Surrogate-model predictions

At the ML-predicted HSE06 level, the 1NN complex of the Ti_Si substitutional defect with a single Te atom replacing Si in silicon shows a binding energy (attraction positive) for Te_Si(0) + Ti_Si(0) → Te_Si–Ti_Si(0) of 0.7 eV.

According to ML-HSE06, substitutional Mg on the Al site immediately neighbouring substitutional Sb on the La site in rhombohedral LaAlO3 has a neutral binding energy of 3.08 eV.

According to estimated r2SCAN, Br_i in charge state -1 in SnO2 (rutile) has an energy barrier for diffusion (excluding formation) of 0.32 eV.

According to surrogate HSE06, the B_Sc substitutional defect with K at a site normally held by Sc as its nearest neighbour in bixbyite Sc2O3 has a binding energy of the complex formed via B_Sc(0) + K_Sc(0) → B_Sc–K_Sc(0) of 1.77 eV.

According to estimated r2SCAN, Zr on interstitial sites, q = +4 in GaP (zinc-blende) has a migration enthalpy of 2.17 eV.

According to ML-predicted HSE06, chlorine on the oxygen site beside substitutional arsenic on the oxygen sublattice in β-Ga2O3 (C2/m) (remark: shallow levels aren't counted) has a +1/0 ionization level above the VBM of 2.29 eV.

At the ML-predicted r2SCAN level, the +6 state of the Mo interstitial in monoclinic ZrO2 shows a migration energy of 2.2 eV.

According to ML-predicted HSE06, Cu on Ca's site next to Cu on Ca's site in fluorite CaF2 has a binding energy (positive if they attract) (Cu_Ca(-3) + Cu_Ca(-1) → Cu_Ca–Cu_Ca(-4)) of -0.07 eV.

According to estimated HSE06, Ti occupying one Zr site and one F atom in place of a host O atom side by side in zircon-type ZrSiO4 has a reaction energy gain for F_O(-1) + Ti_Zr(-2) → F_O–Ti_Zr(-3) of -0.34 eV.

At the ML-HSE06 level, a single Ca atom replacing Hf and Na occupying one Zr site on neighbouring sites in Hf0.5Zr0.5O2 in hafnia's polar orthorhombic form, with Hf and Zr in alternate (001) planes (remark: shallow levels aren't counted) shows a ε(-3/-5) referenced to the valence band edge of 2.09 eV.

According to ML-HSE06, Ru in interstitial configuration with charge +4 in ZnO (wurtzite) has an energy barrier for diffusion (excluding formation) of 1.57 eV.

At the ML-estimated HSE06 level, the nearest-neighbour pair of an interstitial K atom and a single O vacancy in α-Al2O3 shows an energy gain upon v_O(0) + K_i(-1) → v_O–K_i(-1) of 2.62 eV.